Calculated results with some random noise added

cubic GaSb (F-43m), Sn–vacancy pair moving on the Ga sublattice, zinc-blende, -2 charge state by approximate DFT-HSE06 -> ΔEm for 3D migration 2.15 eV
tetragonal HfSiO4 (I4_1/amd), S–vacancy pair moving on the O sublattice, zircon-type, +2 charge state by approximate DFT-r2SCAN -> ΔEm for 3D migration 2.88 eV
wurtzite GaN (P63mc), Mn on Ga's site next to Sc on Ga's site by approximate DFT-HSE06 -> pairing energy (energy released on pairing) for neutral pair from neutral constituents -0.31 eV
cubic Y2O3 (Ia-3), Ge on Y's site next to interstitial O by approximate DFT-HSE06 -> (+2/+1) level relative to the valence band maximum 0.78 eV
orthorhombic HfO2 (Pca2_1), substitutional Si on the Hf site paired with an O self-interstitial by approximate DFT-HSE06 -> pairing energy (energy released on pairing) for (Si_Hf–O_i)⁺¹ from Si_Hf⁺¹ + O_i⁰ 0.88 eV
cubic Ni (Fm-3m), Ag–vacancy pair moving on the Ni sublattice, fcc by approximate DFT-r2SCAN -> ΔEm for 3D migration 1.37 eV
monoclinic HfZrO4 (Pc), substitutional Sr on the Hf site paired with substitutional Sr on the Hf site, ordered alloy phase by approximate DFT-HSE06 (remark: Sr_Hf–Sr_Hf(-4) can rearrange into a lower defect) -> (−2/−4) level relative to the valence band maximum 1.68 eV
zircon (ZrSiO4), substitutional Al on the Si site paired with substitutional Al on the Si site by approximate DFT-HSE06 (remark: Al_Si–Al_Si(+2) can rearrange into a lower defect; the host may rearrange around Al_Si–Al_Si(+2)) -> pairing energy (energy released on pairing) for (Al_Si–Al_Si)⁺² from Al_Si⁺¹ + Al_Si⁺¹ 0.68 eV
alpha-Al2O3, substitutional Hf on the Al site paired with substitutional Mg on the Al site by approximate DFT-HSE06 -> (0/−1) level relative to the valence band maximum 7.02 eV
monoclinic Ga2O3, substitutional F on the O site paired with substitutional In on the Ga site by approximate DFT-HSE06 -> pairing energy (energy released on pairing) for neutral pair from neutral constituents -0.35 eV
monoclinic ZrO2 (P21/c), Cl on O's site next to La on Zr's site by approximate DFT-HSE06 -> pairing energy (energy released on pairing) for neutral pair from neutral constituents 4.29 eV
zinc-blende GaAs, substitutional In on the Ga site paired with a Ga vacancy defect by approximate DFT-HSE06 (remark: In_Ga–v_Ga can rearrange into a lower defect; v_Ga can rearrange into a lower defect) -> pairing energy (energy released on pairing) for Fermi level at the valence band maximum 0.28 eV
α-quartz SiO2 (P3221), F on O's site next to a vacancy of Si by approximate DFT-HSE06 -> pairing energy (energy released on pairing) for Fermi level in the middle of the gap 4.64 eV
4H-SiC (P6_3mc), C-on-Si antisite defect paired with substitutional N on the C site by approximate DFT-HSE06 -> pairing energy (energy released on pairing) for Fermi level in the middle of the gap 0.39 eV
cubic C (Fd-3m), Cl hopping between interstitial positions, diamond-cubic, -1 charge state by approximate DFT-HSE06 (remark: The program warned of excitonic_instability at the lowest form or on the highest hop, so an electronic state may not be the lowest; At the highest saddle the closed shell isn't the lowest electronic state; If the spin changes on the way, to 2 unpaired electrons, the barrier in r2SCAN could be as low as 2.56 eV; If the spin changes on the way, to 2 unpaired electrons, the barrier in HSE06 could be as low as 2.89 eV) -> ΔEm for 3D migration 2.96 eV
CuAu-I ordered InGaAs2 (P-4m2), Si on Ga's site next to a vacancy of In, an ordered alloy by approximate DFT-HSE06 (remark: Si_Ga–v_In(-1) can rearrange into a lower defect; Si_Ga–v_In can rearrange into a lower defect; v_In can rearrange into a lower defect) -> pairing energy (energy released on pairing) for Fermi level in the middle of the gap 1 eV
Ge-I, Ge vacancy paired with F at an interstitial site by approximate DFT-HSE06 -> (+1/0) level relative to the valence band maximum -0.16 eV
c-BN, substitutional C on the B site paired with substitutional C on the N site by approximate DFT-HSE06 -> (+1/0) level relative to the valence band maximum -0.66 eV
anatase TiO2, substitutional N on the O site paired with substitutional Y on the Ti site by approximate DFT-HSE06 -> (+1/−2) level relative to the valence band maximum 2.01 eV
zinc-blende GaP (F-43m), substitutional Cd on the Ga site paired with a Ga vacancy defect by approximate DFT-HSE06 (remark: Cd_Ga–v_Ga can rearrange into a lower defect) -> (−2/−3) level's depth below the conduction band minimum 0.88 eV
CaF2 (Fm-3m), Zn migration by the vacancy mechanism, fluorite-type, on Ca's site, paired with a vacancy of Ca, charge -2 by approximate DFT-HSE06 -> ΔEm for 3D migration 1.71 eV
w-AlN, substitutional Hf on the Al site paired with substitutional Si on the Al site by approximate DFT-HSE06 (remark: the host may rearrange around Hf_Al–Si_Al(-2)) -> pairing energy (energy released on pairing) for (Hf_Al–Si_Al)⁻² from Hf_Al⁻¹ + Si_Al⁻¹ 1.67 eV
monoclinic InGaZnO4 (P2/m), H at an interstitial site paired with an O self-interstitial, ordered alloy phase by approximate DFT-HSE06 -> (+1/−1) level relative to the valence band maximum 1.72 eV
rhombohedral LaAlO3 (R-3c), Ta hopping between interstitial positions, rhombohedral, +2 charge state, unpaired electrons: 1 by approximate DFT-HSE06 -> ΔEm for 3D migration 1.63 eV